Properties predicted by machine learning (not simulated directly):

At the ML-r2SCAN level, silver nickel silicide (AgNiSi) (space group P41, #76) shows a vibrational free energy at 50 K of 36.3 meV atom⁻¹.
At the ML-r2SCAN level, tantalum rhodium selenide (TaRhSe) (space group F-43m, #216) shows a vibrational free energy at 50 K of 29.5 meV atom⁻¹.